monoclinic BiInS₃ (P2₁/m) by ML-r2SCAN+rVV10 => electron density of states mass 0.59 m_e
Sr2InCu2FeO7 (Ima2) by ML-r2SCAN+U shifted to the HSE06 gap => onset of direct absorption at 1 per μm 3.20 eV
monoclinic Cu₂CoB₂O₆ (P2₁/c) by ML-r2SCAN+U => magnetic moment 0.001 μB per atom
cubic CoPd₆Au (Fm3̄m) by ML-r²SCAN (remark: probably metallic, and in good metals electrons carry most of the heat) => minimum lattice thermal conductivity 0.791 W/(m K)